Machine-learning estimates, not calculations

1. gallium nitride (GaN), Cr_i-P_N: estimated DFT-HSE06 (remark: shallow levels aren't counted) transition level ε(3+/2+) measured from the VBM 0.66 eV
2. 4H-SiC, F_i-Co_Si: ML-predicted DFT-HSE06 (remark: shallow levels aren't counted) transition level ε(-/2-) measured from the VBM 1.9 eV
3. hexagonal BN, C_i-Sn_B: ML-predicted DFT-HSE06 (remark: shallow levels aren't counted) transition level ε(+/0) measured from the VBM 2.58 eV
4. baddeleyite (ZrO2), Na_i-Cl_i: estimated DFT-HSE06 (remark: shallow levels aren't counted) transition level ε(+/0) measured from the VBM 3.32 eV
5. α-Al2O3 (R-3c), interstitial Cu next to interstitial H: ML-DFT-HSE06 (remark: shallow levels aren't counted) transition level ε(3+/2+) measured from the VBM 2.17 eV
6. monoclinic hafnium zirconium oxide (HfZrO4) (Pc, No. 7), Si_Hf-In_Zr, ordered alloy: ML-DFT-HSE06 (remark: shallow levels aren't counted) transition level ε(-/3-) measured from the VBM 5.14 eV
7. monoclinic HfO2, Li_i-Fe_i: ML-predicted DFT-HSE06 (remark: shallow levels aren't counted) transition level ε(5+/4+) measured from the VBM 0.65 eV
8. diamond (C), Na_i-Cl_i: ML-predicted DFT-HSE06 (remark: shallow levels aren't counted) transition level ε(2+/+) measured from the VBM 1.57 eV
9. Si, Pd_Si-Ga_Si: ML-DFT-HSE06 (remark: shallow levels aren't counted) transition level ε(0/-) measured from the VBM 0.78 eV
10. monoclinic Ga2O3, C_i-As_Ga: ML-estimated DFT-HSE06 (remark: shallow levels aren't counted) transition level ε(3+/2+) measured from the VBM 1.87 eV
11. zircon-type ZrSiO4, V_Zr-Cd_Si: estimated DFT-HSE06 (remark: shallow levels aren't counted) transition level ε(+/0) measured from the VBM 0.72 eV